Calculated results with some random noise added

Crystal & Symmetry & System & Theory & Remark & Result \\
\hline
zinc-blende BN & - & Mg on B's site next to a vacancy of N & approximate HSE06 & - & transition level above valence band (-1/-2) 6.13 eV \\
rutile TiO2 & - & vacancy on the O site paired with a V_Ti vacancy & approximate HSE06 & sensitive to the host's soft mode; the host may rearrange around v_O–v_Ti(+1) & +1/-2 thermodynamic level (from VBM) 1.2 eV \\
α-Al2O3 & - & single Si atom replacing Al as a nearest neighbour of one N atom in place of a host O atom & approximate HSE06 & - & ε(0/-2) above the valence band maximum 7.25 eV \\
HfO2 & Pca21 & La on Hf's site next to Ta on Hf's site & approximate HSE06 & some electrons of La_Hf–Ta_Hf(-4) may be the host's own; La_Hf–Ta_Hf(-4) may not be converged & transition level above valence band (-3/-4) 5.68 eV \\
w-AlN & - & Ge on Al's site next to Ge on Al's site & approximate HSE06 & - & ε(+2/0) referenced to the valence band edge 4.71 eV \\
4H-SiC & - & Si at a site normally held by C and F substituting for C side by side & approximate HSE06 & - & 0/-1 thermodynamic level (from VBM) 3.21 eV \\
Hf0.5Zr0.5O2 in hafnia's polar orthorhombic form, with Hf and Zr in alternate (001) planes & - & O vacancy paired with the O vacancy & approximate HSE06 & - & ε(+2/+1) above the valence band maximum 3.7 eV \\
hafnon (HfSiO4) & - & N on O's site next to N on O's site & approximate HSE06 & - & +1/0 charge-state transition energy above the VBM 2.76 eV \\
wurtzite GaN & P63mc & C on N's site next to Sc on Ga's site & approximate HSE06 & - & ε(0/-1) − E_V 1.53 eV \\
β-Si3N4 & - & O substituting for N & approximate HSE06 & the host may rearrange around O_N(-1) & transition level above valence band (+1/-1) 3.73 eV \\
bulk 2H-WSe2 & - & complex of P replacing a Se atom and a missing Se atom & approximate HSE06 & at or just beyond a band edge in HSE06 & transition level above valence band (+1/0) 0.15 eV \\
cubic Sc2O3 & Ia-3 & nearest-neighbour configuration of a single N atom replacing O and Al substituting for Sc & approximate HSE06 & - & +2/0 level, VBM-referenced 2.19 eV \\
wurtzite ZnO & - & Sn_Zn-H_i pair & approximate HSE06 & Sn_Zn–H_i(+3) is lower with its parts further apart & position of the +3/+1 level above the VBM 1.85 eV \\
diamond (C) & - & As in place of one C atom next to P substituting for C & approximate HSE06 & As_C–P_C(0) has rearranged away from the named sites; the host may rearrange around As_C–P_C(0) & (+2/0) level measured from the valence band maximum 2.39 eV \\
diamond cubic Si & Fd-3m & C_Si-C_Si pair & approximate HSE06 & - & ε(0/-1) − E_V 0.45 eV \\
alpha-quartz SiO2 & P3221 & P on Si's site next to a vacancy of Si & approximate HSE06 & P_Si–v_Si(-1) has rearranged away from the named sites; the host may rearrange around P_Si–v_Si(-1) & position of the 0/-1 level above the VBM 3.68 eV \\